These calculated values have been blurred a little, so none is exact

approximate HSE06 predicts that Mg at a site normally held by Si and the Sn-on-Si substitution side by side in α-quartz SiO2 has a defect-pair binding energy for Mg_Si(-1) + Sn_Si(0) → Mg_Si–Sn_Si(-1) of -0.01 eV.

approximate HSE06 gives the Ga vacancy adjacent to one Hf atom in place of a host Ga atom in monoclinic Ga2O3 (remark: the host may rearrange around Hf_Ga–v_Ga(+1); Hf_Ga–v_Ga can rearrange into a lower defect; v_Ga(+2) can rearrange into a lower defect; the host may rearrange around v_Ga(+2); v_Ga can rearrange into a lower defect) a binding energy (Fermi level at the host's own trapped hole's level) of -1.34 eV.

approximate HSE06 gives Si on the Hf site beside a F_O substitution in monoclinic HfO2 in P21/c a transition level above valence band (0/-1) of 5.05 eV.

approximate HSE06 predicts that a complex of a Nb_Zr substitution and interstitial oxygen in monoclinic ZrO2 in P21/c has a binding energy of the complex formed via Nb_Zr(0) + O_i(-2) → Nb_Zr–O_i(-2) of 0.2 eV.

approximate HSE06 predicts that a pair made of carbon-site chlorine and silicon-site vanadium in 4H-silicon carbide has an ε(+1/+2) − Ev of 1.8 eV.

approximate HSE06 predicts that P substituting for Si next to F at a site normally held by O in HfSiO4 in I41/amd has a binding energy when E_F lies at the valence band's top of -0.98 eV.

approximate HSE06 gives one H atom in an interstitial position and the Ga-on-Al substitution on neighbouring sites in α-Al2O3 (remark: Ga_Al–H_i(-3) has rearranged away from the named sites; some electrons of Ga_Al–H_i(-3) may be the host's own; some electrons of Ga_Al(-2) may be the host's own) a binding energy of the complex formed via Ga_Al(-2) + H_i(-1) → Ga_Al–H_i(-3) of -0.56 eV.

approximate HSE06 predicts that a nearest-neighbor pair of the O vacancy and Zn in place of one In atom in bixbyite In2O3 has a binding energy (positive if they attract) (Fermi level at the conduction band's bottom) of 1.14 eV.

approximate HSE06 predicts that Mg in place of one Al atom beside Ca substituting for Al in wurtzite AlN has a pair binding energy (Ca_Al(+1) + Mg_Al(0) → Ca_Al–Mg_Al(+1)) of 0.42 eV.

approximate HSE06 predicts that P on the C sublattice as a nearest neighbour of the H_i defect in C in Fd-3m has a binding energy (positive if they attract) (Fermi level at mid-gap) of 0.7 eV.

approximate HSE06 predicts that Sb on Si's site next to interstitial C in diamond cubic Si has a depth of the 0/-1 level below the CBM of 0 eV.

approximate HSE06 gives a Li_Zn substitution next to magnesium on the zinc site in wurtzite ZnO (remark: Li_Zn probably holds its hole too weakly here) a Fermi-level-dependent binding energy at mid-gap of -0.14 eV.

approximate HSE06 predicts that O on N's site in β-Si3N4 (remark: the host may rearrange around O_N(-1); the host may rearrange around O_N(-3); some electrons of O_N(-3) may be the host's own) has a transition level below conduction band (-1/-3) of 0.82 eV.

approximate HSE06 gives the Si_B substitutional defect adjacent to substitutional O on the N site in cubic BN a binding energy with the Fermi level at the valence band's top of -1 eV.

approximate HSE06 predicts that a Cl_Te substitution paired with a vacancy on the tellurium site in zinc-blende ZnTe (remark: the host may rearrange around Cl_Te–v_Te(-1); the host may rearrange around Cl_Te(-1); v_Te can rearrange into a lower defect) has a reaction energy gain for Cl_Te(-1) + v_Te(0) → Cl_Te–v_Te(-1) of 0.98 eV.

approximate HSE06 predicts that the P-on-Te substitution directly beside Ag substituting for Cd in zinc-blende CdTe has a -1/-2 level below the conduction band minimum of 0.94 eV.

approximate HSE06 predicts that a vacancy on the Ge sublattice with a single Hf atom replacing Ge as its nearest neighbour in quartz-type GeO2 (remark: Hf_Ge–v_Ge(-2) can rearrange into a lower defect; v_Ge can rearrange into a lower defect) has a binding energy of the -2 complex of 1.69 eV.

approximate HSE06 gives P in interstitial configuration in the -1 charge state in YF3 (orthorhombic) a migration barrier (along [0 1 0]) of 1.13 eV.